A machine-learned model estimated all of the following values to approximate the stated functional; they are not calculations or measurements. Some random noise has been added.

Here the E_bind for neutral pair from neutral constituents (positive = bound) for an As–W defect pair (As_W–Wᵢ) in tungstenite (WS₂) (P6₃/mmc) is given by estimated HSE06 as about 2.4 eV.
If estimated HSE06 is used for a pair made of a Sc substitutional on La and a Sn substitutional on La in hexagonal La2O3, the resulting binding energy (positive if they attract) (between neutral defects) is 0.5 eV.
We report the estimated r2SCAN bulk-to-interface transfer energy (dopant energy at the best interface site minus that in the semiconductor) for one silver atom in an interstitial position at the boundary between Ge(110) and a film of EuSi2 (remark: an idealized interface) as -2.1 eV.
For an interface between Lu3Si5 and Si(111) containing a substitutional antimony atom (remark: an idealized interface), the dopant segregation energy expected from estimated r2SCAN is -0.7 eV.
[estimated r2SCAN] The segregation energy (minimum dopant energy over interface sites minus its energy within the semiconductor) for Ni3Sb (relaxed from COD 1537947) on Si(111) with substitutional beryllium at the interface (remark: an idealized interface) is -1.3 eV.
Here the relaxed interfacial work of separation for a film of NiAl(110) on Y-terminated YB2(11-21) with 2.1e14 sulfur atoms per square centimetre at the interface (remark: this method has passed no lab check, and failed one on pairs that react) is given by estimated r2SCAN+rVV10 as about 1.25 J/m2.
The pair binding energy (energy cost of separating the pair) for neutral pair from neutral constituents for a Zr-on-Cd substitution adjacent to O in an interstitial position in cubic cadmium(II) telluride, according to estimated HSE06, is 3.90 eV.
Estimated segregation energy for the Lu (hcp)/Si(110) interface with a single hafnium interstitial (remark: an idealized interface) (estimated r2SCAN): about -2.2 eV.
Based on estimated HSE06, the Eb (neutral defects, energy cost of separating the pair) for interstitial C next to interstitial Cl in C (Fd-3m) is estimated at 3.2 eV.
For the separation energy per unit area (after relaxation, impurity kept on the side that minimizes the energy) for Ir(111)/La2O3(0001) with 5.6e14 aluminum atoms per square centimetre between film and substrate (remark: this method failed a lab check: a work of adhesion's change between two substrates), the estimated r2SCAN+rVV10 value is 1.91 J/m2.
